Surrogate-model predictions

{"formula": "LuTaO4(010) [P2/c] on a ZrMo2O8(11-1) [C2/c] substrate", "xc": "surrogate r2SCAN+rVV10", "work of separation [J/m²]": 1.65}